# Output of a DFT surrogate for possibly hypothetical materials (not first-principles results)

1. B1 MgO(100)/tetragonal SnO2(100): ML-r²SCAN+rVV10 with HSE06 band edges valence band lineup (MgO measured from SnO2) 0.63 eV
2. Sr2TiP2MoO12 (space group P3, No. 143): ML-HSE low-frequency dielectric constant 13.7
3. As2WMo2O14 (space group R-3m), (11-23) surface: ML-r²SCAN+rVV10 VBM depth below vacuum 8.48 eV
4. Ga (space group P63/mmc, No. 194), Mo as a dilute alloying solute: ML-r²SCAN solution energy referenced to the solute's elemental chemical potential 0.50 eV
5. Cr2W2N3 (space group P-3m1, No. 164): ML-r²SCAN predicted band-gap energy 0.00 eV
6. BaSr3Ca4Cr8O32 (space group P-3m1, No. 164): ML-r²SCAN ion-clamped dielectric constant 3.27
7. NiAl(110) bonded to PtCoO2(11−20): ML-r²SCAN+rVV10 (remark: this method failed a lab check) work of separation (WoS) 2.69 J m⁻²
8. K3NiNp2O9 (space group P3m1), (10-10) surface, from the bulk band edges: ML-r²SCAN VBM depth below vacuum 4.91 eV